Machine-learning estimates, not calculations

- cubic Y2O3 in Ia-3, Mo on Y's site next to Si on Y's site: surrogate HSE06 E_bind ((Mo_{Y}–Si_{Y})[2+] formed from Mo_{Y}[+] + Si_{Y}[+], energy released on pairing) 0.47 eV
- c-boron nitride, pair made of a substitutional O impurity at the N site and a substitutional Re impurity at the B site: ML-estimated HSE06 (remark: shallow levels aren't counted) trap level Et − Ev (-/2-) 5.44 eV
- silicon carbide (SiC) in F-43m, cubic, vacancy-mediated Hf diffusion on the C sublattice, 3C, doubly positive: ML-predicted r²SCAN migration barrier 6.32 eV
- α-Al2O3 in R-3c, La on Al's site next to Na on Al's site: surrogate HSE06 (remark: shallow levels aren't counted) trap level Et − Ev (-/2-) 1.98 eV
- magnesium oxide (MgO) in Fm-3m, cubic, vacancy-mediated Y diffusion on the Mg sublattice, rock-salt, singly negative: ML-estimated r²SCAN migration barrier 2.79 eV
- α-germanium, pair made of substitutional Au and substitutional Zn: ML-estimated HSE06 (remark: shallow levels aren't counted) trap level Et − Ev (-/2-) 0.29 eV
- zinc selenide (ZnSe) in F-43m, cubic, vacancy-mediated Hf diffusion on the Zn sublattice, zinc-blende, net charge 0: ML-predicted HSE06 migration barrier 1.68 eV
- hafnia (HfO2) in Pca21, orthorhombic, migration of the Cr interstitial, polar orthorhombic, net charge +6: estimated r²SCAN migration barrier 2.4 eV